# Approximate values from a learned model for possibly hypothetical materials (not calculations)

At the ML-r2SCAN+rVV10 with HSE06 band edges level, MnGa(001)/HgF2(110) (remark: this method failed a lab check) shows an electron barrier of -0.2 eV. At the ML-r2SCAN+rVV10 with HSE06 band edges level, CrB4(101)/SiO2(100) [I-42d] (remark: this method failed a lab check) shows an electron barrier of 3.3 eV. According to ML-r2SCAN+rVV10 with HSE06 band edges, Mg(0001)/hexagonal CuAlO2(10-10) (remark: this method failed a lab check) has an electron barrier of 1.1 eV. At the ML-r2SCAN+rVV10 with HSE06 band edges level, LaMg3(110)/Sr2TiO4(001) (remark: this method failed a lab check) shows an electron barrier of 0.0 eV. According to ML-r2SCAN+rVV10 with HSE06 band edges, Fe(110)/Zn3P2(101) (remark: this method failed a lab check) has an electron barrier of 0.6 eV. According to ML-r2SCAN+rVV10 with HSE06 band edges, TiTe2(0001)/MgSe2(100) (remark: this method failed a lab check) has an electron barrier of 1.7 eV. At the ML-r2SCAN+rVV10 with HSE06 band edges level, Fm-3m NbN(100) on P41212 SiO2(001) (remark: this method failed a lab check) shows an electron barrier of 3.1 eV. At the ML-r2SCAN+rVV10 with HSE06 band edges level, WN(10-10)/cubic GaN(111)B, coincidence cell 2 (remark: this method failed a lab check) shows an electron barrier of 1.1 eV. At the ML-r2SCAN+rVV10 with HSE06 band edges level, IrSi(010)/BaMg2Sb2(0001) (remark: this method failed a lab check) shows an electron barrier of 0.4 eV. At the ML-r2SCAN+rVV10 with HSE06 band edges level, Pm-3m PrCd(110) on Fddd SrN6(113) (remark: this method failed a lab check; 4f levels left out) shows an electron barrier of 1.1 eV. At the ML-r2SCAN+rVV10 with HSE06 band edges level, NiSi(111)/TbPO4(100) (remark: this method failed a lab check; 4f levels left out) shows an electron barrier of 3.3 eV. At the ML-r2SCAN+rVV10 with HSE06 band edges level, ThSe(100)/La2Zr2O7(110) (remark: this method failed a lab check) shows an electron barrier of 0.9 eV. At the ML-r2SCAN+rVV10 with HSE06 band edges level, V2B3(010)/GaS(0001) (remark: this method failed a lab check) shows an electron barrier of 0.8 eV. According to ML-r2SCAN+rVV10 with HSE06 band edges, Pb(100)/CaIn2P2(0001), coincidence cell 2 (remark: this method failed a lab check) has an electron barrier of 1.1 eV. At the ML-r2SCAN+rVV10 with HSE06 band edges level, I41md NbAs(001) on P42/nmc HfO2(001) (remark: this method failed a lab check) shows an electron barrier of 1.6 eV. According to ML-r2SCAN+rVV10 with HSE06 band edges, TiSe2(0001)/ThO2(111) (remark: this method failed a lab check) has an electron barrier of 4.6 eV. According to ML-r2SCAN+rVV10 with HSE06 band edges, TbHg(100)/NiSi3P4(102) (remark: this method failed a lab check; 4f levels left out) has an electron barrier of 0.4 eV. According to ML-r2SCAN+rVV10 with HSE06 band edges, TiW(110) [bcc (110)]/cubic ZrO2(110) (remark: this method failed a lab check) has an electron barrier of 0.7 eV. At the ML-r2SCAN+rVV10 with HSE06 band edges level, LuMg(100)/OsAl2(101) (remark: this method failed a lab check) shows an electron barrier of 0.8 eV. At the ML-r2SCAN+rVV10 with HSE06 band edges level, ZrSi2(010)/CuNbO3(021) (remark: this method failed a lab check) shows an electron barrier of 0.4 eV. At the ML-r2SCAN+rVV10 with HSE06 band edges level, IrO2(100)/InN(10-10) (remark: this method failed a lab check) shows an electron barrier of -0.4 eV. At the ML-r2SCAN+rVV10 with HSE06 band edges level, hexagonal La(0001)/RbErS2(10-14) (remark: this method failed a lab check; 4f levels left out) shows an electron barrier of 0.3 eV. According to ML-r2SCAN+rVV10 with HSE06 band edges, Ti2GaC(0001)/CaZn2P2(0001) (remark: this method failed a lab check) has an electron barrier of 0.5 eV. At the ML-r2SCAN+rVV10 with HSE06 band edges level, TbTe(100)/ZnGa2O4(110) (remark: this method failed a lab check; 4f levels left out) shows an electron barrier of 0.3 eV. According to ML-r2SCAN+rVV10 with HSE06 band edges, Fe(110)/ZnGa2O4(100) (remark: this method failed a lab check) has an electron barrier of 0.7 eV. According to ML-r2SCAN+rVV10 with HSE06 band edges, ZrSi2(001)/NaHF2(01-12) (remark: this method failed a lab check) has an electron barrier of 2.7 eV. According to ML-r2SCAN+rVV10 with HSE06 band edges, tetragonal YSi2(001)/GaSb(111)B, coincidence cell 2 (remark: this method failed a lab check) has an electron barrier of 0.6 eV. According to ML-r2SCAN+rVV10 with HSE06 band edges, I41/amd Sn(110) on P4/nmm BaHfN2(001) (remark: this method failed a lab check) has an electron barrier of 1.0 eV. According to ML-r2SCAN+rVV10 with HSE06 band edges, Pt(100)/ZnSnP2(110) (remark: this method failed a lab check) has an electron barrier of 0.8 eV. According to ML-r2SCAN+rVV10 with HSE06 band edges, P63/mmc Ru(10-10) on C2/m Ga2O3(100) (remark: this method failed a lab check) has an electron barrier of 0.4 eV. At the ML-r2SCAN+rVV10 with HSE06 band edges level, TaTe4(100)/SrTiO3(110) (remark: this method failed a lab check) shows an electron barrier of 1.0 eV. At the ML-r2SCAN+rVV10 with HSE06 band edges level, Ta(100)/GeS2(001) (remark: this method failed a lab check) shows an electron barrier of 1.7 eV.